Properties predicted by machine learning:

[ML-r2SCAN+rVV10] As2 Hg1 Se6 (C2/m): average interband ε₂ between 800 and 2500 nm = 7.4
[ML-DFT-r2SCAN] Hf2IrGa (P4/mmm): average interband ε₂ between 800 and 2500 nm = 34.1
[ML-r2SCAN+rVV10] Ga1 Lu5 Te4 (Im-3m): average interband ε₂ between 800 and 2500 nm = 10.8
[ML-DFT-r2SCAN] Cu1 Ga4 La1 (Cmcm): average interband ε₂ between 800 and 2500 nm = 60.1
[ML-DFT-r2SCAN] Au3 In8 Zn2 (P-3c1): average interband ε₂ between 800 and 2500 nm = 66.3
[ML-DFT-r2SCAN] Ga2 In2 La1 Rh1 (Immm): average interband ε₂ between 800 and 2500 nm = 32.7
[ML-DFT-r2SCAN] Ga1 Hf1 Zn6 (P4/mmm): average interband ε₂ between 800 and 2500 nm = 44.0
[ML-DFT-r2SCAN] Ca1 Fe2 (P-3m1): average interband ε₂ between 800 and 2500 nm = 28.3